Please note that all values here are machine-learned estimates of the indicated method's results, not actual calculations or measurements. Some random noise has been added.

For the relaxed work of separation (cost per unit area of detaching the film, with the impurity on the more favourable face) of a film of Tl(0001) on delafossite-type PtCoO2(11-20) with Ti at a coverage of 1.12 ML at the interface (remark: this method has passed no lab check, and failed one on pairs that react), ML-r2SCAN+rVV10 yields 1.7 J/m².
The short answer is that the ML-r2SCAN+rVV10 relaxed work of separation for a film of Pt3Sn(111) on thortveitite-type Y2Si2O7(110) with O at a coverage of 0.29 ML at the interface (remark: this method failed a lab check: a work of adhesion's change between two substrates) is 1.5 J/m².
The short answer is that the ML-r2SCAN+rVV10 impurity-modified work of separation for the Ga(010)/Ta-ended tungsten carbide-type TaN(10-11) interface after the addition of Cl at an areal density of 3.7 nm^-2 (remark: this method has passed no lab check, and failed one on pairs that react) is 1.5 J/m2.
With exchange and correlation described by ML-r2SCAN, the relaxed work of separation for Bi(0001) on NiGe(011) (MnP structure) with H at a dose of 1.1e15 cm^-2 where the two meet (remark: not checked against measurements) is 0.15 J/m².
Going by ML-r2SCAN+rVV10, the interfacial work of separation for the La(111)/MnP-type PdSi(011) interface after the addition of an amount of Si equivalent to 2/3 ML (remark: this method has passed no lab check, and failed one on pairs that react) should be 2.64 J/m².
Within the ML-r2SCAN+rVV10 approximation, the relaxed interfacial work of separation for Bi(0001) on NiSi(111) (MnP structure) with 4.4e14 atoms/cm² of Zr where the two meet (remark: this method has passed no lab check, and failed one on pairs that react) takes the value 1.9 J/m².
As for the V(110)/ZrO2(110) (polar orthorhombic hafnia structure) boundary decorated with an amount of Mg equivalent to 0.17 ML (remark: this method failed a lab check: a work of adhesion's change between two substrates), the work of separation (relaxed, with the impurity staying on whichever surface gives the lower energy) with ML-r2SCAN+rVV10 comes out at 2.2 J/m2.
